Crystal	Method	Remark	Result
pyrochlore Ca₂Ta₂O₇ (100)/rhombohedral KSmS₂ (101̄4) heterointerface	ML-r2SCAN+rVV10 with HSE06 band edges	4f levels left out	valence band step from KSmS₂ to Ca₂Ta₂O₇ -0.25 eV
cubic CdTe (100)/orthorhombic LaOS (201) heterointerface	ML-r2SCAN+rVV10 with HSE06 band edges	-	valence band step from LaOS to CdTe 0.19 eV
Fm-3m LiF(100) on P63/mmc LiO(10-12), fit 2	ML-r2SCAN+rVV10 with HSE06 band edges	-	valence band step from LiO to LiF -3.48 eV
P-4m2 CdZnTe2(001) [zincblende (100)] on Fd-3m Si(110), fit 3	ML-r2SCAN+rVV10 with HSE06 band edges	-	valence band step from Si to CdZnTe₂ -0.29 eV
Fm-3m ZrO2(111) on F-43m AlAs(111)A	ML-r2SCAN+rVV10 with HSE06 band edges	-	valence band step from AlAs to ZrO₂ -3.37 eV
cubic BaS (100)/cubic HfO₂ (110) heterointerface	ML-r2SCAN+rVV10 with HSE06 band edges	-	valence band step from HfO₂ to BaS 1.18 eV
monoclinic V₂O₅ (001)/cubic Cs₂PtCl₆ (111) heterointerface	ML-r2SCAN+rVV10 with HSE06 band edges	-	valence band step from Cs₂PtCl₆ to V₂O₅ -1.82 eV
cubic SiC₂N₄ (100)/hexagonal TlInS₂ (101̄2) heterointerface	ML-r2SCAN+rVV10 with HSE06 band edges	-	valence band step from TlInS₂ to SiC₂N₄ -1.64 eV